Q: What does ML-r2SCAN+rVV10 give for a film of Y(0001) on BaO-terminated BaZrO₃(001) (remark: this method failed a lab check)?
A: The separation work is 1.16 J m⁻².

Task: estimate the ML-r2SCAN with HSE06 band edges result for a Se-on-B antisite (SeB) in Cu₂InBSe₄ in No. 82 (optimal growth conditions for forming the defect) (remark: further charges may be stable).
Answer: formation energy ΔEf with the Fermi level at the center of the bandgap 1.83 eV

Task: estimate the ML-HSE06 result for TaOSe in No. 11.
Answer: predicted VBM–CBM gap 0.00 eV

Q: What does ML-r2SCAN give for the ZrO₂–InMg interface, with 7 O/nm² at the interface (remark: a learned potential made the glass)?
A: The unrelaxed work of separation is 3.87 J m⁻².

Task: estimate the ML-r2SCAN+D3 result for non-crystalline S₀.₄₈Ge₀.₂₉Si₀.₂₃ (remark: a learned potential made the glass).
Answer: formation energy -0.30 eV per atom

Q: What does ML-r2SCAN give for the Sc₃CoC₄/AlAs(110) metal-semiconductor junction?
A: The interfacial energy γ is 0.21 J m⁻².

Task: estimate the ML-r2SCAN+rVV10 result for Fm-3m Cu(111) on Fm-3m LaN(100) (remark: this method failed a lab check).
Answer: ideal work of separation (W_sep) 1.50 J m⁻²

Q: What does ML-r2SCAN give for K₃Li₄Ti₃BrF₂₂ in No. 14?
A: The εs is 7.7.

Q: What does ML-r2SCAN+rVV10 with HSE06 band edges give for Fd-3m C(100) on Pbam Bi2Al4O9(001)?
A: The valence-band edge of C above that of Bi₂Al₄O₉ is 0.54 eV.

Task: estimate the ML-r2SCAN result for the (101̄0) surface plane of In₇Pd₂ in No. 162.
Answer: electron work function 4.06 eV

Task: estimate the ML-r2SCAN result for Co₄Hg₂Fe₃ in No. 139.
Answer: predicted VBM–CBM gap 0.00 eV

Q: What does ML-HSE06 give for non-crystalline As₀.₅₆Se₀.₄Si₀.₀₄ (remark: a learned potential made the glass)?
A: The predicted band gap excluding tail states is 2.02 eV.

Q: What does ML-r2SCAN+rVV10 give for PuZrS₄ in No. 12?
A: The electron band mass is 6.7 m_0.

Task: estimate the ML-r2SCAN+D4 result for Mn₄TiS₈ in No. 186.
Answer: bulk modulus B 53 GPa

Task: estimate the ML-r2SCAN+rVV10 result for non-crystalline Si₀.₇₆Ni₀.₂₄ (density 2.189 g/cm³) (remark: a learned potential made the glass).
Answer: Young's modulus 112 GPa

Q: What does ML-r2SCAN give for ZrTi2C3 in P-3m1?
A: The bulk modulus B is 248 GPa.

Q: What does ML-RPBE give for the (101̄) surface plane of AgAsSeS in No. 6?
A: The DFT (RPBE) adsorption energy for S* is 0.65 eV.

Q: What does ML-r2SCAN give for Ba₂Sr₃Zn₅Sb₅H₂F₃ in No. 160?
A: The predicted VBM–CBM gap is 0.89 eV.

Task: estimate the ML-r2SCAN with HSE06 band edges result for N on O's site in Na11Lu3Bi6Te18O in I-4 (in the growth that favours it most) (remark: further charges may be stable).
Answer: formation energy ΔEf with the Fermi level at the center of the bandgap 1.11 eV

Q: What does ML-r2SCAN+U give for AlCr₃RhO₁₂ in No. 148?
A: The electron band mass is 4.1 m_0.

Task: estimate the ML-r2SCAN result for Na₂YAcF₈ in No. 119 (temp. 300 K).
Answer: κL (isotopically pure) 1.75 W/m·K

Q: What does ML-r2SCAN+rVV10 give for Ag₂S₂O₇ in No. 15?
A: The electron band mass is 0.52 m_0.

Q: What does ML-r2SCAN with HSE06 band edges give for the NbAl₃/InAs(100) metal-semiconductor junction (remark: this method failed a lab check)?
A: The n-type SBH is -0.48 eV.

Task: estimate the ML-r2SCAN+rVV10 with HSE06 band edges result for an O-for-Cl substitution (OCl) in Na₃YbCl₆ in No. 146 (remark: further charges may be stable).
Answer: charge-state transition level (0/-1) referenced to the VBM 2.43 eV